ML estimates for known or invented materials (not first-principles results)

Calculations on a neutral selenium vacancy (V$_\text{Se}$) in ZnAl$_{2}$Se$_{4}$ (space group Cmcm, No. 63) (selenium-rich environment) with ML-r²SCAN yield a formation energy of 2.73 eV.
With ML-r²SCAN, we obtain for a neutral Ga vacancy in LaNiRhGaSn (space group P4/nmm) (Ga-rich) a formation energy of 1.86 eV.
Calculations on a neutral Ag vacancy in Ag2V4S11 (space group C2/m) (Ag-rich) with ML-r²SCAN yield a formation energy of 0.65 eV.
With ML-r²SCAN, we obtain for a neutral neodymium vacancy (V$_\text{Nd}$) in Nd$_{3}$Si$_{10}$Ag$_{4}$Rh$_{3}$ (space group I4/mmm, No. 139) (neodymium-rich environment) a formation energy of 4.29 eV.
With ML-r²SCAN, we obtain for a neutral missing zinc atom in Ag2 Ge1 S4 Zn1 (space group Pc) (Zn-rich) a formation energy of 3.49 eV.
With ML-r²SCAN, we obtain for a neutral N vacancy in ScGeHf2N2 (space group P63/mmc) (N-rich) a formation energy of 4.12 eV.
Calculations on a neutral carbon vacancy (V$_\text{C}$) in ZrTi$_{2}$C$_{3}$ (space group P$\bar{3}$m1, No. 164) (carbon-rich environment) with ML-r²SCAN yield a formation energy of 0.54 eV.
Calculations on a neutral nickel vacancy (V$_\text{Ni}$) in MgNiBi (space group Pnma, No. 62) (nickel-rich environment) with ML-r²SCAN yield a formation energy of 0.02 eV.
With ML-r2SCAN+U, we obtain for a neutral boron vacancy (V$_\text{B}$) in PbB$_{2}$O$_{4}$ (space group P2$_{1}$/c, No. 14) (boron-rich environment) a formation energy of 9.46 eV.
Calculations on a neutral oxygen vacancy (V$_\text{O}$) in Ba$_{3}$MgTa$_{2}$O$_{9}$ (space group P$\bar{3}$m1, No. 164) (oxygen-rich environment) with ML-r²SCAN yield a formation energy of 6.89 eV.
Calculations on a neutral O vacancy in MgAl10O16 (space group Cm) (O-rich) with ML-r²SCAN yield a formation energy of 6.80 eV.
Calculations on a neutral aluminum vacancy (V$_\text{Al}$) in Pt$_{2}$Al$_{3}$ (space group P$\bar{3}$m1, No. 164) (aluminum-rich environment) with ML-r²SCAN yield a formation energy of 2.55 eV.
With ML-r²SCAN, we obtain for a neutral indium vacancy (V$_\text{In}$) in Rh$_{6}$ZnIn$_{5}$ (space group Cmmm, No. 65) (indium-rich environment) a formation energy of 2.19 eV.
With ML-r²SCAN, we obtain for a neutral silicon vacancy (V$_\text{Si}$) in Lu$_{2}$Zn$_{2}$Si$_{8}$PbO$_{22}$ (space group P$\bar{1}$, No. 2) (silicon-rich environment) a formation energy of 12.08 eV.
With ML-r2SCAN+rVV10, we obtain for a neutral Cu vacancy in ScCuTe2 (space group P3m1) (Cu-rich) a formation energy of -0.31 eV.
Calculations on a neutral oxygen vacancy (V$_\text{O}$) in CsKMnAs$_{2}$O$_{6}$ (space group P2$_{1}$, No. 4) (oxygen-rich environment) with ML-r2SCAN+U yield a formation energy of 2.67 eV.
Calculations on a neutral oxygen vacancy (V$_\text{O}$) in Ba$_{4}$LaZr$_{3}$O$_{12}$ (space group Im$\bar{3}$m, No. 229) (oxygen-rich environment) with ML-r²SCAN yield a formation energy of -0.03 eV.
Calculations on a neutral terbium vacancy (Vac$_\text{Tb}$) in TbTiVN$_{4}$ (space group P4/nmm, No. 129) (terbium-rich environment) with ML-r²SCAN yield a formation energy of 8.49 eV.
With ML-r²SCAN, we obtain for a neutral platinum vacancy (V$_\text{Pt}$) in Pt$_{5}$Cu$_{3}$ (space group P1, No. 1) (platinum-rich environment) a formation energy of 0.90 eV.
With ML-r2SCAN+rVV10, we obtain for a neutral antimony vacancy (V$_\text{Sb}$) in Ca$_{5}$In$_{2}$Sb$_{6}$ (space group Pbam, No. 55) (antimony-rich environment) a formation energy of 1.29 eV.
Calculations on a neutral strontium vacancy (V$_\text{Sr}$) in SrWO$_{4}$ (space group P2$_{1}$/c, No. 14) (strontium-rich environment) with ML-r²SCAN yield a formation energy of 10.82 eV.
Calculations on a neutral oxygen vacancy (V$_\text{O}$) in CGeCoAsO$_{8}$ (space group P3$_{1}$, No. 144) (oxygen-rich environment) with ML-HSE06 yield a formation energy of 2.03 eV.
With ML-r²SCAN, we obtain for a neutral hydrogen vacancy (V$_\text{H}$) in Rb$_{2}$Mg(H$_{2}$P$_{2}$O$_{7}$)$_{2}$·2H$_{2}$O (space group P$\bar{1}$, No. 2) (hydrogen-rich environment) a formation energy of 3.41 eV.
Calculations on a neutral tellurium vacancy (V$_\text{Te}$) in MgSb$_{4}$Te$_{7}$ (space group P$\bar{3}$m1, No. 164) (tellurium-rich environment) with ML-r²SCAN yield a formation energy of 1.50 eV.
Calculations on a neutral silver vacancy (V$_\text{Ag}$) in ZrAg$_{2}$Au (space group Pmmn, No. 59) (silver-rich environment) with ML-r²SCAN yield a formation energy of 1.00 eV.
Calculations on a neutral calcium vacancy (V$_\text{Ca}$) in Ca$_{6}$Ag$_{3}$Mo$_{6}$H$_{5}$Ru$_{3}$N$_{8}$ (space group Amm2, No. 38) (calcium-rich environment) with ML-r²SCAN yield a formation energy of 3.46 eV.
With ML-r²SCAN, we obtain for a neutral N vacancy in Sc4BN2 (space group Cmcm) (N-rich) a formation energy of 4.65 eV.
With ML-r²SCAN, we obtain for a neutral oxygen vacancy (V$_\text{O}$) in Al(OH)$_{3}$ (space group P2$_{1}$/c, No. 14) (oxygen-rich environment) a formation energy of 4.41 eV.
Calculations on a neutral tin vacancy (V$_\text{Sn}$) in In$_{2}$SnS$_{5}$ (space group Cm, No. 8) (tin-rich environment) with ML-r2SCAN+rVV10 yield a formation energy of 3.43 eV.
With ML-r²SCAN, we obtain for a neutral nickel vacancy (V$_\text{Ni}$) in ThNi$_{2}$Ge (space group P6$_{3}$/mmc, No. 194) (nickel-rich environment) a formation energy of 0.66 eV.
With ML-r²SCAN, we obtain for a neutral calcium vacancy (V$_\text{Ca}$) in Sr$_{4}$Ca$_{3}$Pd$_{2}$ (space group C2/m, No. 12) (calcium-rich environment) a formation energy of 1.18 eV.
Calculations on a neutral oxygen vacancy (V$_\text{O}$) in Pr$_{3}$TeO$_{6}$(YO$_{3}$) (space group P6$_{3}$, No. 173) (oxygen-rich environment) with ML-r²SCAN yield a formation energy of 3.04 eV.